Estimates, from a fitted model

For each compound: ML-estimated average volume per atom [Å³/atom]; ML-estimated total thermal conductivity [W m⁻¹ K⁻¹]; ML-estimated modulus of rigidity [GPa]; ML-estimated formation enthalpy [eV per atom]
Li3AlP2O8: 10.56 2.7 44 -2.84
Os4Ga13S2O12 [P-1]: 13.62 3.8 67 -1.57
Cu6Hg3As4Ag12: 17.01 19 23 0.03
LiAl2F6: 10.51 6.9 47 -3.60
LuNiSi2: 15.53 29 71 -0.78
HfH6NCl5O [P21/c]: 16.12 0.9 7.2 -1.24
LiNaWO4: 12.67 2.3 29 -2.34
Ti0.97Ba0.03O2 [P42/nmc]: 11.13 5.1 73 -3.29
I8H5As3FNS: 27.2 0.59 5.7 -0.33
NaSrH2C2O5F: 11.69 1.2 18 -1.92
BiMnMo2O8: 13.81 1.7 33 -1.90
CaCdGaF7: 13.26 2.0 29 -3.15
KCaSi3: 24.3 9 24 -0.28
Na3LaN18: 14.72 2.1 13 0.13
Li10Mo2C4Cl8O3: 16.26 1.7 16 -1.51
K2PtO3: 15.51 3.6 30 -1.26